1. SrLuAgS3 (space group No. 12): ML-HSE predicted VBM–CBM gap 1.7 eV
2. Se0.82S0.11Sb0.07 glass: an ML model of a learned potential mass density ρm 4.1 g cm⁻³
3. amorphous Ta0.9Ga0.1O1.1 on Ge: ML-r2SCAN with hybrid band edges (remark: a learned potential made the glass; this method failed a lab check) electron barrier height 1.6 eV
4. In0.9375Ga0.0625As0.9375Sb0.0625/In0.0625Al0.0625Ga0.875As, strained to GaSb (001): ML-HSE06 with spin–orbit coupling (remark: this method failed a lab check) band offset VBM(In0.9375Ga0.0625As0.9375Sb0.0625) − VBM(In0.0625Al0.0625Ga0.875As) -0.2 eV
5. Pd3W/amorphous Al2O3 interface: ML-r²SCAN (remark: a learned potential made the glass) unrelaxed W_sep 1.0 J/m²
6. YAlB2O6 (space group C2/c): ML-r²SCAN B0 200 GPa
7. Sc5Fe7As5Pt4 (space group I-4): ML-r²SCAN B0 132 GPa
8. Ta2Co2Pd6Pt4Rh (space group No. 38): ML-r²SCAN B0 226 GPa